Estimates for ideal, clean interfaces

## LiF(100)/Li3Sb(100)
ML-r2SCAN+rVV10 results
W_sep: 0.46 J/m²

## TiSe(10-10)/OsSi(100)
ML-r2SCAN+rVV10 results
remark: this method failed a lab check: work of separation
W_sep: 2.69 J/m²

## Cu(001) on Ti-terminated Ti2AlN(0001) (211 MAX type)
ML-r2SCAN+rVV10 results
remark: this method has passed no lab check, and failed one on pairs that react
W_sep: 4.64 J/m²

## TaIr3(111)/LaSb(100)
ML-r2SCAN+rVV10 results
W_sep: 2.5 J/m²

## RuAl(100)/YSi(001)
ML-r2SCAN+rVV10 results
W_sep: 4.61 J/m²

## Ta4AlC3(0001)/KLaO2(10-14)
ML-r2SCAN+rVV10 results
remark: this method failed a lab check: work of separation
W_sep: 0.91 J/m²

## NdZn(110)/Ag(111)
ML-r2SCAN+rVV10 results
W_sep: 2.09 J/m²

## AcH2(110)/Ta2GaC(0001)
ML-r2SCAN+rVV10 results
W_sep: 1.67 J/m²

## hexagonal NbN(10-10)/SrZnO2(101)
ML-r2SCAN+rVV10 results
remark: this method failed a lab check: work of separation
W_sep: 1.26 J/m²

## P-3m1 Ti2O(01-11) on I-42d MgGeP2(001)
ML-r2SCAN+rVV10 results
remark: this method failed a lab check: work of separation
W_sep: 2.24 J/m²

## V3Ge(110)/AgInO2(01-12)
ML-r2SCAN+rVV10 results
remark: this method failed a lab check: work of separation
W_sep: 3.5 J/m²

## Pd(111)/KInTe2(110)
ML-r2SCAN+rVV10 results
remark: this method failed a lab check: work of separation
W_sep: 1.8 J/m²

## Mg(10-11)/Cu(100)
ML-r2SCAN+rVV10 results
W_sep: 2.4 J/m²

## Co2FeSi(111)/NbSe3(001)
ML-r2SCAN+rVV10 results
W_sep: 1.89 J/m²

## Ni(001) on NbSi2(11−21) (C40 structure)
ML-r2SCAN+rVV10 results
remark: this method has passed no lab check, and failed one on pairs that react
W_sep: 4.64 J/m²

## YCu5(10-10)/TaB(001)
ML-r2SCAN+rVV10 results
W_sep: 3.83 J/m²